ML-r2SCAN gives a (0001)-oriented surface of Zr<sub>3</sub>W<sub>2</sub>GaF<sub>4</sub> in P6<sub>3</sub>/mmc, No. 194 a surface energy σ of 0.16 J/m^2.

ML-r2SCAN predicts that a (0001)-oriented surface of NaYS<sub>2</sub> in R-3m, No. 166 has a surface energy σ of 0.55 J/m^2.

ML-r2SCAN+rVV10 predicts that a (110)-oriented surface of LiInSnO<sub>4</sub> in P4<sub>1</sub>22, No. 91 has a surface energy σ of 1.27 J/m^2.

ML-r2SCAN predicts that a (101)-oriented surface of Ag<sub>2</sub>ScSbO<sub>5</sub> in Pnna, No. 52 has a surface energy σ of 0.95 J/m^2.

ML-r2SCAN+rVV10 gives the (111) surface of Hg8Cd3CrAs12 in P1 a surface energy σ of 0.47 J/m^2.

ML-r2SCAN gives a (10-17)-oriented surface of RaMg(CO<sub>3</sub>)<sub>2</sub> in R-3m, No. 166 a surface energy σ of 0.51 J/m^2.

ML-r2SCAN gives a (11-20)-oriented surface of ThAl<sub>3</sub> in P6<sub>3</sub>/mmc, No. 194 a surface energy σ of 1.30 J/m^2.

ML-r2SCAN+rVV10 predicts that a (331)-oriented surface of Os<sub>2</sub>VNi in Fm-3m, No. 225 has a surface energy σ of 3.23 J/m^2.